# Learned estimates of DFT results for possibly hypothetical materials (not calculations)

When AlInZnTe2Se2 (P1, No. 1) is calculated with ML-hybrid DFT (HSE06), the predicted SOC-corrected minimum direct gap is 1.98 eV.
We ran ML-r²SCAN+rVV10 on Ra2Sb6SeS10 (R-3c, No. 167) and found that its predicted SOC-corrected minimum direct gap is 1.44 eV.
When BeGeAsP (I212121, No. 24) is calculated with ML-hybrid DFT (HSE06), the predicted SOC-corrected minimum direct gap is 1.61 eV.
We ran ML-DFT (r2SCAN) on V12Nb7LuAs2O52 (P-1, No. 2) and found that its predicted SOC-corrected minimum direct gap is 2.06 eV.
When RuAg3O3Cl (R3m, No. 160) is calculated with ML-hybrid DFT (HSE06), the predicted SOC-corrected minimum direct gap is 1.70 eV.
When YHS2 (C2, No. 5) is calculated with ML-r²SCAN+rVV10, the predicted SOC-corrected minimum direct gap is 2.66 eV.
When Rb2La2HgTeS4 (I4mm) is calculated with ML-r²SCAN+rVV10, the predicted SOC-corrected minimum direct gap is 1.05 eV.
When MnPbRb2Br6 (R3, No. 146) is calculated with ML-hybrid DFT (HSE06), the predicted SOC-corrected minimum direct gap is 3.21 eV.
When CeNa2AsSe4 (P2/m, No. 10) is calculated with ML-r²SCAN+rVV10, the predicted SOC-corrected minimum direct gap is 0.44 eV.
When Sn2GeSi (I-42d, No. 122) is calculated with ML-hybrid DFT (HSE06), the predicted SOC-corrected minimum direct gap is 0.44 eV.
When HgBe5Y2Se5S4 (P3c1, No. 158) is calculated with ML-hybrid DFT (HSE06), the predicted SOC-corrected minimum direct gap is 2.27 eV.
When BiRb3Br6 (Ibam, No. 72) is calculated with ML-hybrid DFT (HSE06), the predicted SOC-corrected minimum direct gap is 3.23 eV.
We ran ML-hybrid DFT (HSE06) on SnK2GeP2 (P-4m2, No. 115) and found that its predicted SOC-corrected minimum direct gap is 1.25 eV.
When UHSe2 (P-4, No. 81) is calculated with ML-r²SCAN+rVV10, the predicted SOC-corrected minimum direct gap is 0.42 eV.
When NiZnP2S6 (P21, No. 4) is calculated with ML-r²SCAN+rVV10, the predicted SOC-corrected minimum direct gap is 1.56 eV.
When NbRbO3 (R3c, No. 161) is calculated with ML-GW (G₀W₀@r²SCAN), the predicted SOC-corrected minimum direct gap is 4.68 eV.
When MgSbS2Cl (C2/m, No. 12) is calculated with ML-hybrid DFT (HSE06), the predicted SOC-corrected minimum direct gap is 2.79 eV.
We ran ML-hybrid DFT (HSE06) on CaIn2O4 (P4122) and found that its predicted SOC-corrected minimum direct gap is 3.16 eV.
When Zr2P2O12S (Cc, No. 9) is calculated with ML-DFT (r2SCAN), the predicted SOC-corrected minimum direct gap is 4.97 eV.
When BiAu2Na4P (Amm2, No. 38) is calculated with ML-r²SCAN+rVV10, the predicted SOC-corrected minimum direct gap is 0.53 eV.
We ran ML-hybrid DFT (HSE06) on PtK2O2F4 (C2/m, No. 12) and found that its predicted SOC-corrected minimum direct gap is 2.43 eV.
We ran ML-hybrid DFT (HSE06) on SnGaK5Cs2F12 (Imm2, No. 44) and found that its predicted SOC-corrected minimum direct gap is 5.47 eV.
We ran ML-r²SCAN+rVV10 on BiAgS2 (Cc, No. 9) and found that its predicted SOC-corrected minimum direct gap is 0.64 eV.
When C8H4O6Pa (C2/c, No. 15) is calculated with ML-r²SCAN+rVV10, the predicted SOC-corrected minimum direct gap is 2.50 eV.
When In2BaSe4 (I422, No. 97) is calculated with ML-hybrid DFT (HSE06), the predicted SOC-corrected minimum direct gap is 2.83 eV.
When AlO2 (C2/m, No. 12) is calculated with ML-hybrid DFT (HSE06), the predicted SOC-corrected minimum direct gap is 6.08 eV.
When BeHgTe2 (I-42d, No. 122) is calculated with ML-hybrid DFT (HSE06), the predicted SOC-corrected minimum direct gap is 1.61 eV.
We ran ML-hybrid DFT (HSE06) on Ag6OSI2 (Pna21, No. 33) and found that its predicted SOC-corrected minimum direct gap is 1.48 eV.
When AsSnF5 (C2/c) is calculated with ML-hybrid DFT (HSE06), the predicted SOC-corrected minimum direct gap is 5.10 eV.
We ran ML-hybrid DFT (HSE06) on TlFrTe (P-4m2, No. 115) and found that its predicted SOC-corrected minimum direct gap is 1.52 eV.
We ran ML-hybrid DFT (HSE06) on Ag2UO8Te2 (P21/c, No. 14) and found that its predicted SOC-corrected minimum direct gap is 3.14 eV.
We ran ML-hybrid DFT (HSE06) on Rb3K3HgF8 (R-3m) and found that its predicted SOC-corrected minimum direct gap is 5.08 eV.